Estimated by a model fitted to DFT

crystal, functional, remark, work of separation [J/m²]
trigonal Mg4Nb2O9(0001)/trigonal Ba5Nb4O15(0001), ML-predicted r2SCAN+rVV10, -, 1.5
cubic Ag(111)/orthorhombic Ge2ON2(100), ML-predicted r2SCAN+rVV10, this method failed a lab check: work of separation, 2.1
hexagonal BaAgSb(10-12)/triclinic Te3SeO8(001), ML-predicted r2SCAN+rVV10, -, 0.6
film of AgMg(110) on Ti-terminated PbTiO3(100) (tetragonal perovskite type), ML-predicted r2SCAN+rVV10, this method failed a lab check: a work of adhesion's change between two substrates, 1.3
tetragonal In(001)/cubic Au(110), ML-predicted r2SCAN+rVV10, -, 2.1
tetragonal TaP(001)/tetragonal CdSnP2(110), ML-predicted r2SCAN+rVV10, this method failed a lab check: work of separation, 3.3
monoclinic TaAs2(20-1)/cubic NiMnSb(110), ML-predicted r2SCAN+rVV10, -, 2
P-3m1 SrMg2As2(0001) on Fd-3m Ge(111), ML-predicted r2SCAN+rVV10, -, 1.1
monoclinic BiVO4(110)/monoclinic Nb2O5(001), ML-predicted r2SCAN+rVV10, -, 0.9
orthorhombic Cu3Al(100)/trigonal Ba3MgNb2O9(11-20), ML-predicted r2SCAN+rVV10, this method failed a lab check: work of separation, 1.1
film of Ti(0001) on BaO(110) (rock salt type), ML-predicted r2SCAN+rVV10, this method failed a lab check: a work of adhesion's change between two substrates, 2.1
Pnma Ru4Si3(001) on Fm-3m BaTe(100), ML-predicted r2SCAN+rVV10, this method failed a lab check: work of separation, 1.3
monoclinic CoGe(100)/tetragonal ZrAl3(101), ML-predicted r2SCAN+rVV10, -, 3.1
film of Y(0001) on Ti-terminated Ti2AlN(0001) (211 MAX type), ML-predicted r2SCAN+rVV10, "this method has passed no lab check, and failed one on pairs that react", 3.3
P63/mmc InGaO3(0001) on I-42d AgAlTe2(103), ML-predicted r2SCAN+rVV10, -, 1.3
cubic InTe(100)/rhombohedral BaSnF6(11-20), ML-predicted r2SCAN+rVV10, this method failed a lab check: work of separation, 0.3
hexagonal Tl(10-10)/trigonal Ta2N(10-10), ML-predicted r2SCAN+rVV10, -, 1.9
P63mc BeO(10-10) on I4/mcm Ba3TiS5(001), ML-predicted r2SCAN+rVV10, -, 0.6
cubic LuRh2(100)/cubic Fe(110), ML-predicted r2SCAN+rVV10, -, 3.9
I4/mcm TiSb2(110) on P63/mmc WSe2(0001), ML-predicted r2SCAN+rVV10, this method failed a lab check: work of separation, 0.4
hexagonal Co(10-10)/rhombohedral RbHoSe2(11-20), ML-predicted r2SCAN+rVV10, this method failed a lab check: work of separation, 1.4
Fd-3m YNi2(110) on P42/nmc ZrO2(100), ML-predicted r2SCAN+rVV10, this method failed a lab check: work of separation, 2.4
cubic ScPd3(100)/cubic PaIr3(100), ML-predicted r2SCAN+rVV10, -, 5.5
Pm-3m PdCu3(111) on Pm-3m VIr3(100), ML-predicted r2SCAN+rVV10, -, 4.5
orthorhombic SrZnO2(100)/trigonal ZrSe2(0001), ML-predicted r2SCAN+rVV10, -, 0.3
orthorhombic ThS2(100)/orthorhombic CaCl2(110), ML-predicted r2SCAN+rVV10, -, 0.8
Cmcm LaRh(010) on Im-3m V(100), ML-predicted r2SCAN+rVV10, -, 2.5
cubic Ni3Si(110)/tetragonal NbAs(101), ML-predicted r2SCAN+rVV10, -, 3.6
orthorhombic YSi(010)/orthorhombic W2C(101), ML-predicted r2SCAN+rVV10, -, 2.7
Fm-3m Cu(110) on Fm-3m Ac(100), ML-predicted r2SCAN+rVV10, -, 2.7
orthorhombic Cu2SnTe3(010)/cubic MgCu2(110), ML-predicted r2SCAN+rVV10, -, 1.6
orthorhombic Ca3Ti2O7(110)/orthorhombic BiGaO3(010), ML-predicted r2SCAN+rVV10, -, 0.9